* ReMgPu3Ba3N9 (space group P1): ML-HSE06 estimated band gap 1.21 eV
* PuAg3Li2O6 (space group C2/m): ML-HSE06 estimated band gap 1.82 eV
* LiLaSiO4 (space group I-4): ML-HSE06 estimated band gap 6.60 eV
* KRb3Sn4O6 (space group P-1): ML-HSE06 estimated band gap 2.16 eV
* CoCaF6 (space group R-3): ML-GW (G0W0 from r2SCAN) estimated band gap 3.89 eV
* Sc5Tl2B8 (space group R-3m): ML-HSE06 estimated band gap 0.00 eV
* GaAgLa2Te5 (space group Cmc21): ML-HSE06 estimated band gap 0.82 eV
* Ac2O2Te5 (space group Cmcm): ML-HSE06 estimated band gap 0.00 eV
* Be3Si6Sn2Ru (space group P1): ML-HSE06 estimated band gap 0.47 eV
* ThTiCoAg2S5 (space group P-1): ML-HSE06 estimated band gap 1.30 eV
* MgSr2F8 (space group C2/m): ML-HSE06 estimated band gap 3.02 eV
* Li8RbGa2InO12 (space group P2): ML-G0W0 with spin-orbit coupling estimated band gap 5.48 eV
* Pt2Os2Cs3Fr3O16 (space group C222): ML-HSE06 estimated band gap 1.88 eV
* CoInZn2Te2As2 (space group I212121): ML-HSE06 estimated band gap 0.84 eV
* Ca2Al2O5 (space group Pna21): ML-DD-r2SCANH estimated band gap 7.53 eV
* Cu7O11N (space group Fmm2): ML-HSE06 estimated band gap 0.32 eV
* RbLaGeC4N8 (space group I-4): ML-DD-r2SCANH with spin-orbit coupling estimated band gap 6.70 eV
* AgPO3 (silver(I) metaphosphate) (space group Cm): ML-G0W0 with spin-orbit coupling estimated band gap 4.89 eV
* CeS2O6 (space group P21/c): ML-HSE06 estimated band gap 2.03 eV
* Mg2ZrSe4 (space group P-4): ML-DD-r2SCANH with spin-orbit coupling estimated band gap 2.18 eV
* CdTl2Te2 (space group Ibam): ML-HSEsol estimated band gap 1.30 eV
* Ti2CuAgTe4 (space group P3m1): ML-HSE06 estimated band gap 0.16 eV
* Ag2BrCl4 (space group C2/m): ML-HSE06 estimated band gap 0.00 eV
* NbAuMnS4 (space group Ima2): ML-HSE06 estimated band gap 0.00 eV